Estimated by a model fitted to DFT

| Formula | Theory | Remark | W<sub>sep</sub> [J m-2] |
|---|---|---|---|
| Al (100) grown on ScSe (100) | estimated r2SCAN+rVV10 | - | 1.47 |
| Ag (110) grown on YPt<sub>3</sub> (111) | estimated r2SCAN+rVV10 | - | 2.38 |
| TiN (100) grown on TaN (10-10) [P-6m2] | estimated r2SCAN+rVV10 | - | 3.39 |
| MgB<sub>2</sub> (10-11) grown on NbIr<sub>3</sub> (100) | estimated r2SCAN+rVV10 | - | 4.24 |
| Gd<sub>2</sub>BiO<sub>2</sub> (101) grown on Co<sub>2</sub>MnSi (111) | estimated r2SCAN+rVV10 | - | 2.44 |
| rutile-structured OsO<sub>2</sub> (101) with a Pt (111) overlayer | estimated r2SCAN+rVV10 | this method has passed no lab check, and failed one on pairs that react | 2.15 |
| NiS (11-20) grown on Ba<sub>2</sub>ZnSb<sub>2</sub> (011) | estimated r2SCAN+rVV10 | this method failed a lab check: work of separation | 1.19 |
| CoPt (100) grown on CdCl<sub>2</sub> (0001) | estimated r2SCAN+rVV10 | this method failed a lab check: work of separation | 0.47 |
| HfO<sub>2</sub> (010) [Pbca] grown on KLaO<sub>2</sub> (10-14) | estimated r2SCAN+rVV10 | - | 1.85 |
| CaAgP (10-10) grown on Ba<sub>3</sub>In<sub>2</sub>O<sub>6</sub> (001) | estimated r2SCAN+rVV10 | - | 1.16 |
| rock salt-structured LiCl (001) with a NiAl (110) overlayer | estimated r2SCAN+rVV10 | this method failed a lab check: a work of adhesion's change between two substrates | 0.27 |
| P63/mmc Zr(10-10) on Pmc21 AlGaN2(110) [wurtzite (10-10)] | estimated r2SCAN+rVV10 | this method failed a lab check: work of separation | 3.74 |
| TmTl (100) grown on Sn (101) | estimated r2SCAN+rVV10 | - | 2.34 |
| hexagonal Co (10-11) grown on NbP (001) | estimated r2SCAN+rVV10 | - | 4.39 |
| CoB (001) grown on MgAu (110) | estimated r2SCAN+rVV10 | - | 2.66 |
| Ir<sub>4</sub>Si<sub>5</sub> (100) grown on PdTe (0001) | estimated r2SCAN+rVV10 | - | 2.25 |